ML-r2SCAN+U gives Ba3W2Se9 (Cm) (remark: without LO-TO splitting) a highest phonon wavenumber at q = 0 (without LO–TO splitting) of 310 1/cm.
ML-r2SCAN with HSE06 band edges gives Gd replacing Sc (Gd_Sc) in triclinic Sc2Se3 (P-1) (at the chemical potential limit most favorable to the defect) (remark: further charges may be stable) a formation energy (E_F = E_g/2) of 0.10 eV.
ML-r2SCAN+rVV10 with HSE06 band edges predicts that orthorhombic HfSi2(010)/TiO2(101) [P42/mnm] (remark: this method failed a lab check) has an n-type Schottky barrier of 0.48 eV.
ML-r²SCAN predicts that Er3NiSn2 (Pnma) has a Drude plasma frequency calculated with r2SCAN of 1.72 eV.
ML-r²SCAN gives Li2SiGe3As4 (P3) (at 300 K) a κ_L (isotopically pure) of 4.1 W/m·K.
ML-r2SCAN with HSE06's shift gives amorphous silicon zirconium aluminum oxide (Si0.59Zr0.28Al0.13O1.935) (remark: a learned potential made the glass; this method failed a lab check) an estimated optical band gap E_g from the Tauc plot of 5.80 eV.
ML-PBEsol with spin–orbit coupling predicts that Hf4Ga3Ag2Au9 (C2/m) has an electrical resistivity at 300 K of 45.2 uOhm cm.
ML-r2SCAN+rVV10 predicts that the β-NaFeO2-type LiGaO2(010)/Cr(110) interface (remark: this method failed a lab check) has a separation work of 2.20 J/m2.